Estimated by a model fitted to DFT

Cu(001)/CaSnO₃(001)
functional: estimated r2SCAN+rVV10
remark: this method failed a lab check: a work of adhesion's change between two substrates
work of separation: 1.52 J/m²

Pm-3m SrHg(111) on Pmmn RuB2(110)
functional: estimated r2SCAN+rVV10
work of separation: 1.98 J/m²

SmRh(100) on MnIr(112)
functional: estimated r2SCAN+rVV10
work of separation: 4.21 J/m²

cubic GaN(110) on BaSe(100)
functional: estimated r2SCAN+rVV10
work of separation: 1.26 J/m²